Surrogate-model predictions

compound  symmetry  case  functional  remark  result
o-HfO2  Pca21  C_O-P_Hf complex  ML-predicted HSE06  shallow levels aren't counted  transition level for -3/-5 relative to the VBM 5.58 eV
wurtzite ZnO  -  Zn-site Ti with an adjacent Zn vacancy in the -2 charge state  ML-predicted HSE06  -  activation energy for migration 1.46 eV
diamond (C)  -  substitutional Ti on the C site and Al occupying one C site side by side  ML-estimated HSE06  -  binding energy evaluated at the conduction band's bottom -1.67 eV
wurtzite GaN  -  complex of In replacing a Ga atom and the N vacancy  estimated HSE06  -  fixed-charge binding energy for In_Ga(0) + v_N(+2) → In_Ga–v_N(+2) 0.39 eV
4H-SiC  P63mc  interstitial iron beside an aluminum atom occupying a silicon site  ML-estimated HSE06  -  charge-neutral pair binding energy 2.74 eV
crystalline InGaZnO4, with Ga and Zn ordered in rows  -  Ba_Zn-Cd_Zn pair  ML-estimated HSE06  shallow levels aren't counted  transition level below conduction band (+2/+1) 2.88 eV
zinc-blende AlAs  -  nearest-neighbour configuration of a single N interstitial and a vacancy on the As sublattice  surrogate HSE06  -  energy lowering upon pairing, v_As(0) + N_i(-1) → v_As–N_i(-1) 1.96 eV
diamond-cubic Ge  -  Mn_i defect in the first coordination shell of one N atom in an interstitial position  ML-predicted HSE06  -  energy released by the reaction Mn_i(+1) + N_i(-1) → Mn_i–N_i(0) 1.85 eV